Learned estimates of DFT results for materials that may not exist.

V3Rh4Si [I4/mmm]
functional: ML-r²SCAN
formation energy per atom: -0.57 eV/atom

Pr2Hf3Ti9Al2B21Pt5 [Pm]
functional: ML-r²SCAN
formation energy per atom: -0.92 eV/atom